1. CaGeScSi (P321, no. 150), (03-32) slab: ML-r2SCAN meta-GGA surface energy per unit area 0.96 J/m²
2. MgPt (P2$_{1}$3, no. 198), (110) slab: ML-r2SCAN meta-GGA surface energy per unit area 1.33 J/m²
3. GaMgNO (Pca2$_{1}$, no. 29), (100) slab: ML-r2SCAN meta-GGA surface energy per unit area 1.67 J/m²
4. BeCl$_{6}$Ti (P-1, no. 2), (110) slab: ML-r2SCAN meta-GGA surface energy per unit area 0.05 J/m²
5. Bi$_{5}$La$_{8}$Sb (I-4, no. 82), (110) slab: ML-r2SCAN+rVV10 surface energy per unit area 0.96 J/m²
6. Ag$_{2}$Pb$_{13}$Te$_{14}$ (Pm, no. 6), (001) slab: ML-r2SCAN+rVV10 surface energy per unit area 0.33 J/m²
7. Ru3IrGaSr3 (R3), (10-14) surface: ML-r2SCAN meta-GGA surface energy per unit area 0.99 J/m²
8. O$_{11}$PbTi$_{4}$Zr (Pca2$_{1}$, no. 29), (100) slab: ML-r2SCAN meta-GGA surface energy per unit area 0.82 J/m²
9. Al$_{3}$BaCu$_{3}$Sr$_{2}$Zn$_{3}$ (R3m, no. 160), (10-17) slab: ML-r2SCAN meta-GGA surface energy per unit area 0.83 J/m²
10. LiMnCuAl (F-43m), (311) surface: ML-r2SCAN+rVV10 surface energy per unit area 1.65 J/m²
11. CoGeMn (I4mm, no. 107), (110) slab: ML-r2SCAN meta-GGA surface energy per unit area 1.24 J/m²
12. CeO$_{8}$Zr$_{3}$ (P1, no. 1), (11-1) slab: ML-r2SCAN+rVV10 surface energy per unit area 1.39 J/m²
13. CdAs$_{2}$ (cadmium diarsenide) (I4$_{1}$22, no. 98), (411) slab: ML-r2SCAN meta-GGA surface energy per unit area 0.57 J/m²
14. Mg$_{2}$PPd$_{8}$ (P4/mmm, no. 123), (001) slab: ML-r2SCAN meta-GGA surface energy per unit area 1.42 J/m²
15. LaGaO$_{3}$ (lanthanum gallate) (Pnma, no. 62), (210) slab: ML-r2SCAN+U surface energy per unit area 1.28 J/m²
16. NiPtTe2 (P3m1), (11-20) surface: ML-r2SCAN meta-GGA surface energy per unit area 0.51 J/m²
17. IrOsY$_{4}$ (C2/m, no. 12), (106) slab: ML-r2SCAN meta-GGA surface energy per unit area 1.05 J/m²
18. K3Mn2Cl7 (I4/mmm), (110) surface: ML-r2SCAN meta-GGA surface energy per unit area 0.23 J/m²
19. Br$_{3}$Cl$_{9}$O$_{2}$S$_{2}$Ti$_{2}$ (R-3, no. 148), (21-31) slab: ML-r2SCAN meta-GGA surface energy per unit area 0.08 J/m²
20. In$_{2}$Nb$_{3}$S$_{6}$ (R32, no. 155), (10-14) slab: ML-r2SCAN meta-GGA surface energy per unit area 0.47 J/m²
21. Pd$_{3}$Te$_{2}$ (Cmcm, no. 63), (001) slab: ML-r2SCAN meta-GGA surface energy per unit area 0.58 J/m²
22. Nb2PdCu (P4/mmm), (102) surface: ML-r2SCAN meta-GGA surface energy per unit area 2.09 J/m²
23. IrLa$_{2}$NiS$_{6}$ (P2$_{1}$/c, no. 14), (11-3) slab: ML-r2SCAN meta-GGA surface energy per unit area 0.76 J/m²
24. ORhTaTi$_{6}$ (Pmn2$_{1}$, no. 31), (010) slab: ML-r2SCAN meta-GGA surface energy per unit area 2.22 J/m²
25. Ag$_{2}$CTi$_{3}$ (P-3m1, no. 164), (11-22) slab: ML-r2SCAN meta-GGA surface energy per unit area 1.69 J/m²
26. Gd$_{2}$InRu$_{2}$ (Immm, no. 71), (001) slab: ML-r2SCAN meta-GGA surface energy per unit area 1.18 J/m²
27. Bi$_{5}$Pb$_{3}$Te$_{24}$Zr$_{8}$ (Cm, no. 8), (001) slab: ML-r2SCAN+rVV10 surface energy per unit area 0.17 J/m²
28. Mn$_{3}$RuSi (P2$_{1}$2$_{1}$2$_{1}$, no. 19), (100) slab: ML-r2SCAN meta-GGA surface energy per unit area 1.92 J/m²
29. BiCo$_{5}$ (C2/m, no. 12), (11-2) slab: ML-r2SCAN meta-GGA surface energy per unit area 0.87 J/m²
30. Ir$_{4}$Rh$_{10}$Sn$_{3}$Ti$_{5}$ (Cm, no. 8), (22-1) slab: ML-r2SCAN meta-GGA surface energy per unit area 2.04 J/m²
31. AlMg$_{2}$N$_{3}$OZn$_{2}$ (P3m1, no. 156), (01-13) slab: ML-r2SCAN meta-GGA surface energy per unit area 1.64 J/m²
32. LiMgNiAl (P63/mmc), (10-11) surface: ML-r2SCAN meta-GGA surface energy per unit area 1.06 J/m²